Output of a DFT surrogate:

[ML-DFT-r2SCAN] CaNi8Mg5 (I-4, no. 82): visible transmittance T_vis at a film thickness of 10 nm = 30.3 %
[ML-DFT-r2SCAN] Hf4NbSiIr2 (Pmn21, no. 31): visible transmittance T_vis at a film thickness of 10 nm = 21.0 %
[ML-DFT-r2SCAN] CaMgGa6 (Pmn21): visible transmittance T_vis at a film thickness of 10 nm = 12.3 %
[ML-DFT-r2SCAN] Pt9InSn2 (P4/mmm): visible transmittance T_vis at a film thickness of 10 nm = 10.6 %
[ML-DFT-r2SCAN] Pt4ZnY (P-6m2, no. 187): visible transmittance T_vis at a film thickness of 10 nm = 21.7 %
[ML-DFT-r2SCAN] Co4Si9Ni3Mo6 (C2/m, no. 12): visible transmittance T_vis at a film thickness of 10 nm = 22.1 %
[ML-DFT-r2SCAN] PdCoV2 (P4/mmm, no. 123): visible transmittance T_vis at a film thickness of 10 nm = 14.3 %
[ML-DFT-r2SCAN] CrVMg7Sr7C8 (Pmm2, no. 25): visible transmittance T_vis at a film thickness of 10 nm = 53.1 %
[ML-DFT-r2SCAN] Al5Rh (Pmma, no. 51): visible transmittance T_vis at a film thickness of 10 nm = 11.4 %
[ML-DFT-r2SCAN] Sn4MgSc (I4/mcm, no. 140): visible transmittance T_vis at a film thickness of 10 nm = 18.8 %
[ML-DFT-r2SCAN] AlMg3LaB (R-3m, no. 166): visible transmittance T_vis at a film thickness of 10 nm = 22.0 %
[ML-DFT-r2SCAN] Mn (elemental manganese) (I4/mmm, no. 139): visible transmittance T_vis at a film thickness of 10 nm = 33.5 %
[ML-r²SCAN+rVV10] PtGaTe4 (C2/m, no. 12): visible transmittance T_vis at a film thickness of 10 nm = 20.5 %
[ML-DFT-r2SCAN] La5In2Bi (I4/mcm): visible transmittance T_vis at a film thickness of 10 nm = 31.0 %
[ML-DFT-r2SCAN] AuSn8AgCo2Mg2 (I4/mmm, no. 139): visible transmittance T_vis at a film thickness of 10 nm = 15.5 %
[ML-DFT-r2SCAN] Zn5Nb36Sc3La12Ba (Cm, no. 8): visible transmittance T_vis at a film thickness of 10 nm = 21.0 %
[ML-DFT-r2SCAN] Au4PtBa (Cmcm, no. 63): visible transmittance T_vis at a film thickness of 10 nm = 28.8 %
[ML-DFT-r2SCAN] SnMn5 (Cmmm, no. 65): visible transmittance T_vis at a film thickness of 10 nm = 29.5 %
[ML-DFT-r2SCAN] Bi3Au4Ca2Si (P-4m2, no. 115): visible transmittance T_vis at a film thickness of 10 nm = 22.2 %
[ML-DFT-r2SCAN] Pd3Nb4Y2Ba2Se9 (P2/c, no. 13): visible transmittance T_vis at a film thickness of 10 nm = 40.0 %
[ML-DFT-r2SCAN] CrGa5 (P-1): visible transmittance T_vis at a film thickness of 10 nm = 10.9 %
[ML-DFT-r2SCAN] RhIrNb8 (C2/m, no. 12): visible transmittance T_vis at a film thickness of 10 nm = 13.1 %
[ML-DFT-r2SCAN] Fe3HfSe3 (P63/m, no. 176): visible transmittance T_vis at a film thickness of 10 nm = 35.9 %
[ML-DFT-r2SCAN] AlGa2Sr3 (P4/mmm, no. 123): visible transmittance T_vis at a film thickness of 10 nm = 35.6 %